Al host with S solute at T = 600 K
functional: ML-r2SCAN meta-GGA
free energy of segregation to grain boundaries: -1.05 eV

NaVO2F2 in P21, F vacancy
functional: ML-HSE06 hybrid DFT
remark: further charges may be stable
transition level above valence band (+1/0): 2.27 eV

TiN(001) on a NbC(001) substrate
functional: ML-r²SCAN+rVV10
remark: this method failed a lab check
work of separation: 1.32 J/m²

Mg<sub>3</sub>Pd<sub>2</sub>Ag<sub>3</sub> in P-62m
functional: ML-r2SCAN meta-GGA
estimated band gap: 0.00 eV